# Learned estimates of DFT results for real and hypothetical materials

SbC2N2H5F6 (space group P21/c) was studied in ML-r2SCAN+rVV10, where its mean electron mass equals 4 electron masses.
Al1 Mg1 Zn1 (space group F-43m) was studied in ML-r2SCAN meta-GGA, where its shear modulus equals 32 GPa.
Within ML-r2SCAN with HSE06 band edges, Be_{B} in B5 O12 Tm3 (space group Pmna) (remark: further charges may be stable; 4f levels left out) is found to have a transition level above valence band (0/-1) of 1.5 eV.
Ba8 Nb4 O24 Si3 (space group R-3m) was studied in ML-r2SCAN meta-GGA, where its hole mass equals 5 m_e.
Within ML-r2SCAN with HSE06's shift, non-crystalline Mg–Sn–Ge (32 at.% Mg, 5 at.% Sn and 63 at.% Ge) (remark: a learned potential made the glass; this method failed a lab check) is found to have a predicted Tauc gap of 1.0 eV.
non-crystalline Zn₀.₄₃Ga₀.₂₉Sn₀.₂₈Ox was studied in ML-r2SCAN meta-GGA (remark: a learned potential made the glass), where its static dielectric constant equals 14.
Ba2 La1 S6 W1 (space group P2₁/c) was studied in ML-r2SCAN+U, where its hole mass equals 3.0 m_e.
Within ML-r2SCAN+rVV10, the (10-14) surface of PbBi2Te4 (space group R-3m) is found to have an ionization potential of 5.0 eV.
Within ML-r2SCAN meta-GGA, ScRhIn4 (space group I4/mcm) is found to have a shear modulus of 32 GPa.
Within ML-r2SCAN and r2SCAN+rVV10, Be2 Se3 Zn1 (space group I-4m2) is found to have a static permittivity of 8.
I4₁md NbAs (101) deposited on P4/nmm Ba₂OTe (001) was studied in ML-r2SCAN+rVV10 with HSE06 band edges (remark: this method failed a lab check), where its electron barrier equals 0.5 eV.
Within ML-r2SCAN+rVV10, Ba3 Br2 F8 Hf1 (space group C2) (remark: without LO-TO splitting) is found to have a top optical phonon of 541 cm⁻¹.
Within ML-r2SCAN+U, Ge1 O4 V2 (space group Imma) is found to have a bulk modulus of 175 GPa.
Within ML-r2SCAN+rVV10, non-crystalline Ge–Si–As (22 at.% Ge, 58 at.% Si and 20 at.% As) (remark: a learned potential made the glass) is found to have a formation energy of 0.1 eV/atom.
Within ML-r2SCAN meta-GGA, B1 Ir1 Ni2 Zn1 (space group P4/mmm) is found to have an energy of formation of -0.2 eV per atom.
Within ML-r2SCAN meta-GGA, B5 Fe12 Pd1 (space group Immm) is found to have a predicted band gap of 0.0 eV.
Within ML-r2SCAN meta-GGA, crystalline ReYN2 on amorphous HfO2 (remark: a learned potential made the glass; this method failed a lab check) is found to have an effective work function of 3.8 eV.
Within ML-r2SCAN meta-GGA, crystalline NbPt on amorphous HfO2 with 2 O/nm² between them (remark: a learned potential made the glass) is found to have a unrelaxed work of separation of 3.6 J/m².
F7 K1 Mg1 Zr1 (space group Pnna) (T/K = 300) was studied in ML-r2SCAN meta-GGA, where its isotopically pure lattice thermal conductivity equals 1.3 W/(m K).
Within ML-r2SCAN meta-GGA, non-crystalline Sc₀.₅₉Na₀.₂₅Si₀.₁₆Ox (remark: a learned potential made the glass) is found to have a static dielectric constant of 13.
Within ML-RPBE, the (221) surface of Y4IrAg (space group F-43m) is found to have an adsorption energy of CO by RPBE of -2.5 eV.
Co1 Pt1 Si4 (space group R-3m) was studied in ML-r2SCAN meta-GGA, where its plasma frequency equals 5.3 eV.
Within ML-r2SCAN meta-GGA, S3 Te2 (space group P1) (T/K = 300) is found to have an isotopically pure lattice thermal conductivity of 0.8 W/(m K).
Within ML-r2SCAN+rVV10 with HSE06 band edges, the P-31m Li₂ZrF₆ (10-10)/Fd-3m Si (111) interface, lattice match 2 is found to have a valence offset (film less substrate) of -6.3 eV.
the a-HfSiO₄–crystalline WAlC₂ interface, interfacial oxygen 2 nm⁻² was studied in ML-r2SCAN meta-GGA (remark: a learned potential made the glass; this method failed a lab check), where its effective work function equals 4.2 eV.
the In₀.₃₇₅Ga₀.₆₂₅As₀.₃₇₅Sb₀.₆₂₅/GaAs₁₋ₓSbₓ (x = 0.9375) heterojunction grown on In₀.₁₂₅Al₀.₈₇₅Sb(001) was studied in ML-HSE06 + SOC (remark: this method failed a lab check), where its hole barrier from the first layer into the second equals -0.1 eV.
The (010) surface of SrZnHg3Se5 (space group P-1) was studied in ML-r2SCAN+rVV10, where its ionization potential equals 5.7 eV.
Neutral V_{Ge} in Ge2 Ir1 O6 (space group C2/c) (Ge-rich growth conditions) was studied in ML-r2SCAN meta-GGA, where its defect formation energy equals 5.8 eV.
monolayer MoSi₂N₄ on a Sn (100) electrode was studied in ML-r2SCAN+rVV10 with HSE06 band edges (remark: this method failed a lab check), where its electron barrier equals 0.4 eV.
Interstitial Sc in KScTe2 (space group I41/amd) was studied in ML-r2SCAN+rVV10 with HSE06 band edges (remark: further charges may be stable), where its transition level above valence band (+1/0) equals 1.2 eV.
the (0001) Hf3 Mg4 O4 surface (space group P-3m1) was studied in an ML model of the study of adsorption in HSE06+D4 (starting from r2SCAN's structures), where its adsorption energy of Cl by HSE06+D4 equals -2.5 eV.
the La₀.₅Y₀.₅Al₀.₅Sc₀.₅O₃/KTaO₃ heterojunction grown on PbGeO₃(001) was studied in an ML model of a dielectric-dependent hybrid + SOC (remark: this method failed a lab check), where its hole barrier from the first layer into the second equals 0.1 eV.